Throughout this document, values are a machine-learned model's estimates of what the named functional would produce, not calculations or measurements. Some random noise has been added.

The segregation energy per dopant atom obtained with ML-predicted r2SCAN for Bi at a site normally held by Si where GdSi2 (ThSi2 type) meets Si(001) (remark: an idealized interface) is -1.3 eV.
ML-predicted r2SCAN puts the segregation energy (negative when the best interface site is more stable than a site inside the semiconductor) for N on a host lattice site placed at the YIn3-on-Si(001) interface (remark: an idealized interface) at -2.62 eV.
According to ML-predicted r2SCAN, the segregation energy (dopant energy at the best interface site minus that inside the semiconductor) for an interface between Ni2Ge (Co2Si type) and Ge(110) containing In on a host lattice site (remark: an idealized interface) equals about -0.9 eV.
This section concerns the YIr2 (relaxed from COD 2310885)/Ge(110) interface with C occupying one Ge site (remark: an idealized interface), whose interface segregation energy (referenced to the dopant inside the semiconductor, negative if the best interface site attracts it) in ML-predicted r2SCAN is about -0.4 eV.
We report the ML-predicted r2SCAN segregation energy per dopant atom for the Cr_i defect at the interface between amorphous B0.9Hf0.1O1.55 and Si(001) (remark: an idealized interface; a learned potential made the glass) as about 0.3 eV.
The ML-predicted r2SCAN prediction for the bulk-to-interface segregation energy of the B-on-Si substitution where amorphous Si0.9Ge0.1O2 meets Si(001) (remark: an idealized interface; a learned potential made the glass) is -0.6 eV.
The ML-predicted r2SCAN prediction for the segregation energy (dopant energy at the best interface site minus that inside the semiconductor) of a substitutional In atom in the interfacial region of La/SiGe(110) (remark: an idealized interface) is about -0.6 eV.
Using ML-predicted r2SCAN, we find that the best-site segregation energy (interface minus semiconductor interior) for a single H interstitial at the VP4 (relaxed from COD 1536132)/SiGe(001) interface (remark: an idealized interface) is about -1.2 eV.
At the ML-predicted r2SCAN level, the minimum segregation energy (interface minus semiconductor interior, at the most favourable site) for an extra Cu atom between lattice sites at the interface between Ti3Pt5 and Si(111) (remark: an idealized interface) is -1.52 eV.
If ML-predicted r2SCAN is used for Zn (hcp) on Si(110) with the Mo interstitial at the interface (remark: an idealized interface), the resulting segregation energy is -1.57 eV.
As for Al occupying one Ge site at the interface that Ge(111) forms with Ni3Ge (remark: an idealized interface), the interfacial segregation energy with ML-predicted r2SCAN comes out at about -0.99 eV.
In the ML-predicted r2SCAN description of vanadium at an interstitial site at an interface site in the TaGe2/Si(110) stack (remark: an idealized interface), the segregation energy (best interface site versus semiconductor bulk, negative values favour pile-up) is -2.67 eV.
We report the ML-predicted r2SCAN segregation energy (negative when the best interface site is more stable than a site inside the semiconductor) for a single B interstitial at the interface of Ca on Si(111) (remark: an idealized interface) as -3.5 eV.
The predicted segregation energy (minimum dopant energy over interface sites minus its energy within the semiconductor) for the Zn-on-Ge substitution located at the Ge(001)/YSi (CrB type) boundary (remark: an idealized interface), using ML-predicted r2SCAN, is -1.2 eV.
Next is interstitial Ti in the interfacial region of Pd5B2/Ge(111) (remark: an idealized interface), where ML-predicted r2SCAN puts the bulk-to-interface segregation energy at -2.17 eV.
In ML-predicted r2SCAN, the best-site segregation energy associated with one Mn atom in an interstitial position at the interface of HfRu on Si(001) (remark: an idealized interface) is -1.8 eV.
For a single C atom replacing Si at the interface of VSi2 on Si(110) (remark: an idealized interface), ML-predicted r2SCAN gives the interface segregation energy as -0.8 eV.
